# Surrogate-model predictions for known or invented materials (not simulated directly)

| compound | symmetry | case | method | remark | result |
|---|---|---|---|---|---|
| rhombohedral Mn4Ni2AuF20 | R3, no. 146 | - | ML-HSE06 hybrid DFT | - | ε_inf 3.25 |
| Si0.8Ca0.2O1.075N0.483 glass | - | - | ML-r2SCAN+rVV10 | a learned potential made the glass | formation energy E_f -2.42 eV/atom |
| glassy W21Mo40Fe16P23 | - | - | ML-r2SCAN meta-GGA | a learned potential made the glass | formation energy E_f -0.03 eV/atom |
| monolayer arsenene on TaSe2 | - | - | ML-r2SCAN+rVV10 with HSE06 band edges | this method failed a lab check | n-type Schottky barrier 1.68 eV |
| P21/c ZrO2(11-1) on Fd-3m LaRu2(100) | - | - | ML-r2SCAN+rVV10 | this method failed a lab check | work of separation per unit area 1.96 J/m2 |
| amorphous Si33Ge7Se60 | - | - | an ML model of a learned potential | - | ρ 3.26 g/cc |
| Mo | - | dilute limit of Hf doping | ML-r2SCAN meta-GGA | - | impurity solution energy relative to its pure element -0.46 eV |
| cubic V | Im-3m, no. 229 | dilute limit of Sn doping | ML-r2SCAN meta-GGA | - | impurity solution energy relative to its pure element -0.46 eV |